- carbon (P6$_3$/mmc), gold dissolved at low concentration: ML-r²SCAN+rVV10 heat of solution with respect to the pure elemental solute 7.25 eV